Learned estimates of DFT results for known or invented materials (not calculations):

compound  space group  case  method  remark  result
bilayer MoTe2O6  -  -  ML-r2SCAN+rVV10  this method failed a lab check  ideal work of separation 0.617 J m-2
amorphous BiGaTeS (atomic ratio Bi:Ga:Te:S = 10:9:9:72)  -  -  ML-r2SCAN meta-GGA  a learned potential made the glass  static k value 13.1
Ag2 C1 Cu1 O25 S1 V8  P-1  -  ML-r2SCAN+U  -  predicted energy gap 0.60 eV
Bi1 Li1 O4 Pd2  P4/nmm  -  ML-r2SCAN meta-GGA  -  static εr 14.4
C1 Hf3 In2 Ta6  C2/m  -  ML-DFT-LDA  -  predicted energy gap 0.00 eV
Re(0001) on Ca-ended CaTiO3(010) (orthorhombic perovskite structure)  -  -  ML-r2SCAN+rVV10  this method failed a lab check  work of separation W_sep 1.19 J m-2
Ag  Fm-3m  dilute Ge solute  ML-r2SCAN meta-GGA  -  heat of solution ΔH_sol from the pure element 0.46 eV
PdCu3(110)/InNbO4(11-1) interface  -  -  ML-r2SCAN+rVV10 with HSE06 band edges  this method failed a lab check  Schottky barrier Φn 1.35 eV
interface of β-AlGa0.75In0.25O3 with β-Ga2O3, (001) orientation, at the in-plane lattice constant of β-Ga2O3  -  -  an ML model of a dielectric-dependent hybrid with spin–orbit coupling  this method failed a lab check  CBO (β-Ga2O3 − β-AlIn0.25Ga0.75O3) -0.53 eV
amorphous Si78Y13In9 oxynitride with 59% N  -  -  ML-r2SCAN with HSE06's shift  a learned potential made the glass; this method failed a lab check  predicted Eg (Tauc) 4.20 eV
Ca(110)/Ti2AlN(10-10) interface  -  -  ML-r2SCAN+rVV10  this method failed a lab check  work of separation W_sep 1.37 J m-2
NaNbO3/SrHf0.25Ti0.75O3 on NaSbO3(001)  -  -  an ML model of a dielectric-dependent hybrid with spin–orbit coupling  this method failed a lab check  CBO (SrHf0.25Ti0.75O3 − NaNbO3) 0.42 eV
MgSe2O5  Pbcn  V on Mg's site  ML-r2SCAN with HSE06 band edges  further charges may be stable  E(1+/0) - E_VBM 2.60 eV
Mg2LaNbO6  P21/c  (001) surface  ML-r2SCAN meta-GGA  -  IP 5.74 eV
Ca3AsN(100)/Si(111) interface, lattice match 2  -  -  ML-r2SCAN+rVV10  this method failed a lab check  work of separation W_sep 1.75 J m-2
Au1 Mg2 Pd4 Sb1  R-3m  -  ML-r2SCAN meta-GGA  -  predicted energy gap 0.00 eV